Estimates only: a machine-learned model predicted what each named method would give, and no value below is a calculation or measurement. Some random noise has been added.

Using ML-HSE06, we find that the pair binding strength (energy by which the neutral pair lies below its separate neutral constituents) for BAs with O substituting for As sitting right next to Mn at an interstitial site is 2.31 eV.
In this work, the relaxed interfacial work of separation for an interface holding O at an areal density of 8.9 nm^-2 between Mg(0001) and FeB-type TiB(210) (remark: not checked against measurements) at the ML-r2SCAN level is about 0.8 J/m2.
Method: ML-HSE06; property: neutral-pair binding energy; structure: a single Ca atom replacing Ge as a nearest neighbour of N at an interstitial site in germanium; value: about 2.1 eV.
The entry for the C interstitial in the first coordination shell of Na at an interstitial site in quartz-type GeO2 records the ML-HSE06 pair binding strength (energy by which the neutral pair lies below its separate neutral constituents) as about 3.5 eV.
We report the ML-HSE06 neutral binding energy (referenced to the two isolated neutral defects, positive if pairing is favoured) for the C interstitial immediately neighbouring Te occupying one O site in Sc2O3 (Ia-3) as 0.6 eV.
ML-r2SCAN predicts the segregation energy (final minus initial energy as the dopant leaves the semiconductor interior for the best interface site) for interstitial Pd at the buried interface of amorphous La0.6Al0.4O1.5-covered Ge(001) (remark: an idealized interface; a learned potential made the glass) to be -0.4 eV.
If ML-r2SCAN is used for substitutional Be at the plane of contact between Cu3Se2 and Si(001) (remark: an idealized interface), the resulting segregation energy (minimum dopant energy over interface sites minus its energy within the semiconductor) is -1.5 eV.
ML-r2SCAN predicts the best-site segregation energy (interface minus semiconductor interior) for Cu at an interstitial site at the boundary between Ge(111) and a film of TiSi2 (C54) (remark: an idealized interface) to be -1.56 eV.
In the case of a complex of the Cu interstitial and Pd on the Ge sublattice at nearest-neighbour separation in Ge (Fd-3m), the pair binding energy (neutral charge states, negative if unbound) from ML-HSE06 is 1.51 eV.
Next is the H interstitial at the interface of SiGe(110) with an overlayer of V3Ge (remark: an idealized interface), where ML-r2SCAN puts the segregation energy per atom (most stable interface position minus a position inside the semiconductor) at -1.62 eV.
At the ML-r2SCAN level, the best-site segregation energy for the F interstitial sitting between the Pd (fcc) film and the Si(111) surface (remark: an idealized interface) is -1.2 eV.
For a system consisting of Si substituting for O and F substituting for O in adjacent positions in the SnO (P4/nmm) lattice (remark: all defects neutral), the ML-HSE06 defect-pair binding energy is about 0.37 eV.
Applied to the 1NN complex of Na occupying one Si site with substitutional C in silicon, ML-HSE06 gives the pairing energy (isolated neutral defects minus neutral pair, positive if bound) as 1.65 eV.
